# Properties predicted by machine learning for known or invented materials

With ML-r2SCAN with hybrid band edges, we obtain for a SiGe3 channel with an a-Ba2Ta2O7 dielectric (remark: a learned potential made the glass; this method failed a lab check) an electron barrier of 2.18 eV.
With ML-r2SCAN with hybrid band edges, we obtain for a GaN channel with an a-GaO1.09N0.27 dielectric (remark: a learned potential made the glass; this method failed a lab check) an electron barrier of 0.17 eV.